Estimates from a network trained on simulations for possibly hypothetical materials

With ML-r²SCAN, we obtain for ScPdInAl4 (No. 123) a bare intraband plasma frequency ħω_p of 5.17 eV.